These calculated values have been blurred a little, so none is exact

Task: estimate the approximate HSE06 result for the V_As-V_Ga pair in cubic GaAs (remark: v_As can rearrange into a lower defect; v_Ga can rearrange into a lower defect).
Answer: binding energy for v_As(+1) + v_Ga(-3) → v_As–v_Ga(-2) 2.01 eV

Q: What does approximate HSE06 give for the Y_Sn-Y_Sn pair in tetragonal SnO?
A: The binding energy evaluated at the conduction band's bottom is 0.68 eV.

Q: What does approximate HSE06 give for Y substituting for Ge with H at an interstitial site as its nearest neighbour in quartz-type GeO2 (remark: Y_Ge can rearrange into a lower defect)?
A: The energy gain upon Y_Ge(-1) + H_i(+1) → Y_Ge–H_i(0) is 1.43 eV.

Q: What does approximate HSE06 give for a nearest-neighbor pair of a Zr atom occupying a Ga site and In on the Ga site in monoclinic Ga2O3?
A: The binding energy at E_F = the conduction band's bottom is 0.57 eV.

Task: estimate the approximate HSE06 result for the Bi_Si substitutional defect and B occupying one Si site on neighbouring sites in silicon.
Answer: binding energy for all-neutral constituents 1.67 eV

Q: What does approximate HSE06 give for the Hf_In-Li_Zn pair in InGaZnO4 (P2/m) (an ordered alloy)?
A: The energy released by the reaction Hf_In(+1) + Li_Zn(0) → Hf_In–Li_Zn(+1) is 0 eV.

Q: What does approximate HSE06 give for the Be-on-Si substitution paired with Sc on the Si sublattice at nearest-neighbour distance in 4H-SiC (remark: Be_Si–Sc_Si(+1) can rearrange into a lower defect; Be_Si–Sc_Si can rearrange into a lower defect)?
A: The complex binding energy for total charge +1 is 1.65 eV.

Task: estimate the approximate HSE06 result for one Ga atom in place of a host Mg atom paired with Ti occupying one Mg site at nearest-neighbour distance in rock-salt MgO.
Answer: charge-neutral pair binding energy 0.92 eV

Task: estimate the approximate HSE06 result for Ti occupying one Mo site immediately neighbouring a single P atom replacing S in bulk 2H-MoS2.
Answer: neutral-state association energy -0.74 eV

Task: estimate the approximate HSE06 result for the Na_i defect paired with one Al atom in place of a host Si atom at nearest-neighbour distance in α-quartz SiO2 (P3221) (remark: the host may rearrange around Al_Si–Na_i(-2); some electrons of Al_Si–Na_i(-2) may be the host's own; the host may rearrange around Na_i(-1)).
Answer: equilibrium binding energy at the conduction band's bottom -0.24 eV

Task: estimate the approximate HSE06 result for the nearest-neighbour pair of Zr occupying one Al site and La at a site normally held by Al in α-Al2O3 (R-3c).
Answer: complex binding energy for total charge +2 0.1 eV

Task: estimate the approximate HSE06 result for the Mg_Al-Si_Al pair in rhombohedral LaAlO3.
Answer: pair binding energy at total charge +2 0.37 eV

Task: estimate the approximate HSE06 result for a complex of Si substituting for N and Mg at a site normally held by Si at nearest-neighbour separation in β-Si3N4.
Answer: pair binding energy at total charge -1 0.6 eV

Task: estimate the approximate HSE06 result for a single Ga atom replacing Sn directly beside N occupying one O site in rutile SnO2.
Answer: binding energy, neutral complex from neutral partners 0.36 eV

Q: What does approximate HSE06 give for Ga on Ge's site next to interstitial O in diamond-cubic Ge (Fd-3m)?
A: The binding energy for E_F pinned at the valence band's top is 0.36 eV.

Q: What does approximate HSE06 give for Sc in place of one Zr atom paired with an Y_Zr substitution in monoclinic ZrO2?
A: The energy released by the reaction Sc_Zr(-1) + Y_Zr(-1) → Sc_Zr–Y_Zr(-2) is -0.23 eV.

Q: What does approximate HSE06 give for Cd on Ga's site next to S on P's site in zinc-blende GaP?
A: The binding energy for Cd_Ga(-1) + S_P(+1) → Cd_Ga–S_P(0) is 0.67 eV.

Q: What does approximate HSE06 give for an interstitial Li atom immediately neighbouring the Sc-on-Hf substitution in monoclinic HfO2 (remark: the host may rearrange around Sc_Hf(+1))?
A: The equilibrium binding energy at the host's own trapped hole's level is 0.09 eV.

Task: estimate the approximate HSE06 result for a single Si atom replacing In and C at a site normally held by As side by side in In0.5Ga0.5As, with In and Ga in alternate (001) planes (the real alloy is mostly random) (remark: C_As–Si_In(0) can rearrange into a lower defect).
Answer: complex binding energy, C_As(-1) + Si_In(+1) → C_As–Si_In(0) 0.42 eV

Task: estimate the approximate HSE06 result for the 1NN complex of Hf occupying one La site with a single Si atom replacing La in hexagonal La2O3 (remark: the host may rearrange around Hf_La–Si_La(0); a level of Hf_La(0) may be missing).
Answer: binding energy, neutral complex from neutral partners 1.22 eV

Task: estimate the approximate HSE06 result for an empty In lattice site directly beside the Zn-on-In substitution in zinc-blende InP (F-43m) (remark: Zn_In–v_In can rearrange into a lower defect; v_In can rearrange into a lower defect).
Answer: binding energy (positive if they attract) (Zn_In(-1) + v_In(-2) → Zn_In–v_In(-3)) -0.45 eV

Q: What does approximate HSE06 give for interstitial H next to interstitial O in Hf0.5Zr0.5O2 in hafnia's polar orthorhombic form, with Hf and Zr in alternate (001) planes?
A: The stabilization energy of the pair in H_i(+1) + O_i(+1) → H_i–O_i(+2) is -0.16 eV.

Task: estimate the approximate HSE06 result for an empty C lattice site with O substituting for C as its nearest neighbour in diamond.
Answer: E_B (neutral) 5.27 eV

Task: estimate the approximate HSE06 result for Al on Ti's site next to La on Sr's site in antiferrodistortive SrTiO3 (remark: sensitive to the host's soft mode; the perfect host can distort, which the reference lacks).
Answer: binding energy in the neutral charge state 2.97 eV